# Machine-learning estimates for materials that may not exist (not first-principles results)

We ran ML-r2SCAN meta-GGA on InGaAs2(001) contacted by nitinol and found that its energy per unit interface area is 0.1 J/m^2.